Pt4La (Imma) by ML-r²SCAN -> rms Fermi velocity 3.9 ×10⁵ m/s
BiSn3Se6 (P2_1/m) by ML-r2SCAN+rVV10 -> rms Fermi velocity 3.2 ×10⁵ m/s
Ru3ScBa2O8 (P4/mmm) by ML-r2SCAN+U -> rms Fermi velocity 3.4 ×10⁵ m/s
Y3Ca2Ge3 (P6_3/mcm) by ML-r²SCAN -> rms Fermi velocity 2.9 ×10⁵ m/s
BiRhCr6 (Pm-3) by ML-r²SCAN -> rms Fermi velocity 1.8 ×10⁵ m/s
Pt2PdRh4 (R-3m) by ML-r²SCAN -> rms Fermi velocity 4.5 ×10⁵ m/s
Zn3Na2 (Immm) by ML-r²SCAN -> rms Fermi velocity 10 ×10⁵ m/s
Pt9Hf2As (P4/mmm) by ML-r²SCAN -> rms Fermi velocity 3.1 ×10⁵ m/s
Au12Sn3MgBa16 (F-43m) by ML-r²SCAN -> rms Fermi velocity 2.6 ×10⁵ m/s
Mg12ScLa3 (P4/mmm) by ML-r²SCAN -> rms Fermi velocity 3.4 ×10⁵ m/s
Pd5La2Ge2 (Pm-3m) by ML-r²SCAN -> rms Fermi velocity 4.6 ×10⁵ m/s
Y4InSn (P-62m) by ML-r²SCAN -> rms Fermi velocity 3.1 ×10⁵ m/s
BaV3S6 (P6322) by ML-r²SCAN -> rms Fermi velocity 1.2 ×10⁵ m/s
Sn2NiZn2Be2Sr3 (Pmm2) by ML-r²SCAN -> rms Fermi velocity 4.8 ×10⁵ m/s
Ba4IrNi2 (C2/m) by ML-r²SCAN -> rms Fermi velocity 3.0 ×10⁵ m/s
TaCu2O4 (I4/mmm) by ML-r2SCAN+rVV10 -> rms Fermi velocity 2.4 ×10⁵ m/s
SiSbS4 (I41md) by ML-r²SCAN -> rms Fermi velocity 3.4 ×10⁵ m/s
YLa2Ca2Te5 (R-3m) by ML-r2SCAN+rVV10 -> rms Fermi velocity 5.5 ×10⁵ m/s
AuLa2Si2 (C2/m) by ML-r²SCAN -> rms Fermi velocity 2.7 ×10⁵ m/s
GaNi2Ho6 (Immm) by ML-r²SCAN -> rms Fermi velocity 1.9 ×10⁵ m/s
Mg2Pt4GaSn (Amm2) by ML-r²SCAN -> rms Fermi velocity 8 ×10⁵ m/s
Ti4SbRu3 (P4/mmm) by ML-r²SCAN -> rms Fermi velocity 2.9 ×10⁵ m/s
OsBa2Ge (R3m) by ML-r2SCAN+rVV10 -> rms Fermi velocity 3.3 ×10⁵ m/s
Pt5Rh5Nb2 (C2/m) by ML-r²SCAN -> rms Fermi velocity 2.8 ×10⁵ m/s